Rough figures, taken from calculations and perturbed at random.

Turning to Ga in place of Ge or Si at the interface of Si0.5Ge0.5 on Si(001) (1.69×10¹⁴ per cm²) (remark: the alloy is an ordered stand-in), the approximate r2SCAN interfacial segregation energy (Si bulk reference) amounts to about -0.2 eV.
[approximate r2SCAN] The interfacial segregation energy relative to bulk Si₀.₇₅Ge₀.₂₅ for Bi_Ge or Bi_Si at the interface between Si and the Si₀.₇₅Ge₀.₂₅(001) substrate (impurity sheet density 0.83×10¹⁴ cm⁻²) (remark: the alloy is an ordered stand-in) is 0.0 eV.
Modelling Mg in place of Ga or In at the interface of In0.5Ga0.5P on GaAs(001) (1.56×10¹⁴ per cm²) with approximate r2SCAN, one finds that the interfacial segregation energy relative to bulk In₀.₅Ga₀.₅P is about -0.16 eV.
Approximate r2SCAN predicts the interfacial segregation energy (Ge bulk reference) for an interfacial Mg_Ge or Mg_Si defect in the Ge/Si(001) heterostructure (impurity sheet density 0.84×10¹⁴ cm⁻²) to be about 0.17 eV.
The approximate HSE06 interfacial segregation energy relative to bulk Si₀.₇₅Ge₀.₂₅ for N_Ge or N_Si at the interface between Si and the Si₀.₇₅Ge₀.₂₅(001) substrate (impurity sheet density 1.66×10¹⁴ cm⁻²) (remark: another sort of site lies lower; the alloy is an ordered stand-in; a nearly equal site gives another shift) is -0.01 eV.
When Al_Ge or Al_Si at the Si₀.₅Ge₀.₅/Si(111) interface (impurity sheet density 0.65×10¹⁴ cm⁻²) (remark: the alloy is an ordered stand-in) is treated with approximate r2SCAN, the interfacial segregation energy (Si bulk reference) is -0.2 eV.
The approximate HSE06 value of the interfacial segregation energy (Si bulk reference) for In in place of Ge or Si at the interface of Si0.75Ge0.25 on Si(001) (1.69×10¹⁴ per cm²) (remark: the alloy is an ordered stand-in) is about -0.21 eV.
The approximate r2SCAN result for the interfacial segregation energy relative to bulk GaN of phosphorus occupying the nitrogen site at the boundary between the Al₀.₂₅Ga₀.₇₅N layer and the underlying GaN(0001) (impurity sheet density 2.85×10¹⁴ cm⁻²) is 0.0 eV.
Turning to O as an interstitial at the interface of Ge on Si(111) (1.95×10¹⁴ per cm²), the approximate r2SCAN interfacial segregation energy (Ge bulk reference) amounts to -1.4 eV.
If approximate HSE06 is used for B_Al or B_Ga at the AlAs/GaAs(001) interface (impurity sheet density 1.56×10¹⁴ cm⁻²), the resulting interfacial segregation energy relative to bulk GaAs is about -0.01 eV.
When Bi_Ge or Bi_Si at the Si₀.₅Ge₀.₅/Si(110) interface (impurity sheet density 1.19×10¹⁴ cm⁻²) (remark: the alloy is an ordered stand-in) is treated with approximate HSE06, the interfacial segregation energy (Si bulk reference) is -0.1 eV.
Entry for S in place of Ge or Si at the interface of Ge on Si0.25Ge0.75(001) (0.79×10¹⁴ per cm²) (remark: the alloy is an ordered stand-in): approximate r2SCAN interfacial segregation energy (Ge bulk reference) = about -0.01 eV.
Density functional theory with approximate r2SCAN puts the interfacial segregation energy (Si bulk reference) for the Ge/Si(001) heterojunction with F incorporated interstitially at the interface (impurity sheet density 0.84×10¹⁴ cm⁻²) at about -0.3 eV.
The interfacial segregation energy relative to bulk In₀.₅Ga₀.₅As for Ge in place of Al, Ga or In at the interface of In0.5Al0.5As on In0.5Ga0.5As(001) (1.44×10¹⁴ per cm²), according to approximate HSE06, is about -0.04 eV.
In approximate HSE06, the interfacial segregation energy (Si bulk reference) associated with an interfacial Al_Ge or Al_Si defect in the Ge/Si(110) heterostructure (impurity sheet density 1.59×10¹⁴ cm⁻²) is -0.58 eV.
With approximate HSE06, the interfacial segregation energy relative to bulk InP for Cd_Ga or Cd_In at the In₀.₅Ga₀.₅As/InP(001) interface (impurity sheet density 1.43×10¹⁴ cm⁻²) is -0.25 eV.
We report the approximate r2SCAN interfacial segregation energy relative to bulk GaN for bismuth occupying the nitrogen site at the boundary between the In₀.₂₅Ga₀.₇₅N layer and the underlying GaN(0001) (impurity sheet density 0.95×10¹⁴ cm⁻²) as about -1.00 eV.
Note on Si_Al or Si_Ga at the AlAs/GaAs(001) interface (impurity sheet density 1.56×10¹⁴ cm⁻²): interfacial segregation energy relative to bulk GaAs with approximate HSE06 is about 0.03 eV.
